Values estimated by a neural network for real and hypothetical materials.

La2 Pt2 Sc1(011) surface (No. 71) by ML-DFT-r2SCAN => tensile surface stress averaged over directions 1.10 N/m
Al2 O7 Si2(010) surface (No. 14) by ML-DFT-r2SCAN => tensile surface stress averaged over directions 1.59 N/m
silver tetrathioarsenate(011) surface (No. 62) by ML-r2SCAN+rVV10 => tensile surface stress averaged over directions -0.06 N/m
GePd3 (R-3m), (11-20) surface by ML-r2SCAN+rVV10 => tensile surface stress averaged over directions 1.95 N/m